Approximate values from a learned model for known or invented materials:

Calculations on Fe2Y4Sc2N7 in R-3m with ML-DFT (r2SCAN) yield a compression modulus of 174 GPa.